{"formula": "amorphous SiO2/HfO2 with a mixed-oxide dipole layer (75% Sm, 25% Nd)", "xc": "ML-r²SCAN", "remark": "a learned potential made the glass; this method failed a lab check; the HfO2 is largely crystalline", "Vth change [V]": -0.520}
{"formula": "interface between a-SiO1.45N0.36 and InAlAs2", "xc": "ML-r2SCAN with hybrid band edges", "remark": "a learned potential made the glass; this method failed a lab check", "conduction band offset (Si1O1.45N0.36 relative to InAlAs2) [eV]": 3.11}
{"formula": "ordered KRbAs0.875P0.125", "sg": "P1", "xc": "ML-r2SCAN+rVV10", "estimated energy gap [eV]": 0.47}
{"formula": "two-layer CrS2 slab", "xc": "ML-r2SCAN+rVV10", "remark": "this method failed a lab check", "reversible work of separation per unit interface area [J m⁻²]": 0.387}
{"formula": "P42/mnm IrO2(100) on P63/mmc BaAgP(10-12)", "xc": "ML-r2SCAN+rVV10", "remark": "this method failed a lab check", "work of separation (WoS) [J m⁻²]": 2.30}
{"formula": "Lu3AgO4", "sg": "P6_3", "case": "H replacing O", "xc": "ML-DD-RSH-CAM", "remark": "further charges may be stable", "(+/0) thermodynamic transition level above the valence band edge [eV]": 1.17}
{"formula": "MnPO4 (manganese(III) phosphate)", "sg": "Pnma", "xc": "ML-r2SCAN+U and HSE06", "static relative permittivity": 8.8}
{"formula": "ordered Mg2RhSn0.5Si0.5", "sg": "P-6m2", "xc": "ML-r²SCAN", "plasma frequency [eV]": 5.14}